Properties predicted by machine learning

Ga<sub>3</sub>Zn<sub>2</sub>Cu<sub>4</sub> in C2/m by ML-r²SCAN → predicted E<sub>g</sub> 0.00 eV
cubic diamond (C), substitutional Si by ML-r²SCAN with HSE06 band edges (remark: further charges may be stable) → charge-state transition level (−/0) referenced to the VBM 4.64 eV
åkermanite-type FeSr<sub>2</sub>Si<sub>2</sub>O<sub>7</sub> by ML-r²SCAN+U → G 40.1 GPa
a-Sn<sub>0.42</sub>In<sub>0.37</sub>Zn<sub>0.12</sub>Hf<sub>0.09</sub>O<sub>1.69</sub> by ML-r²SCAN+rVV10 (remark: a learned potential made the glass) → formation energy relative to the pure elements -1.95 eV per atom
Ca<sub>5</sub>Au<sub>2</sub>/SiGe(100) stack by ML-r²SCAN with HSE06 band edges (remark: this method failed a lab check) → Schottky barrier Φ<sub>n</sub> 0.35 eV
PtPb<sub>2</sub>Si in P6<sub>3</sub>/mmc, paired Pb-on-Si and Si-on-Pb antisites, charge: 0 by ML-r²SCAN → formation energy of a close antisite pair 0.96 eV
La<sub>3</sub>SbS<sub>2</sub> in P-3m1 by ML-r²SCAN+rVV10 → predicted E<sub>g</sub> 0.00 eV
WSi2P4 in R3m, (0001) surface by ML-r²SCAN → IP 5.40 eV
Gd2SnO5 in Cmcm by ML-r²SCAN, with HSE06's ε∞ → static dielectric constant ε<sub>0</sub> 11.5
ZrSi/GaN(10-10) stack by ML-r²SCAN → interfacial energy 1.02 J/m²
ZnAg<sub>3</sub>Ca in I4mm by ML-r²SCAN → ħω_p 5.95 eV
TaTiRbO<sub>5</sub> in Pnma, (301) surface plane, from the bulk band edges by ML-HSE → IP 7.55 eV
Zr2Mn4ZnGePd12 in #156 by ML-r²SCAN → heat of formation -0.56 eV per atom
Al5Sb3Te3 in Pmm2, neutral Sb vacancy, Sb-rich by ML-r²SCAN+rVV10 → defect formation enthalpy ΔH<sub>f</sub> 3.51 eV
MoPbCl<sub>6</sub> in P-1 by ML-r²SCAN → K<sub>0</sub> 14.6 GPa
Ni<sub>3</sub>Zn<sub>14</sub>Zr in Pm by ML-r²SCAN → electrical resistivity at 300 K 27.1 micro-ohm cm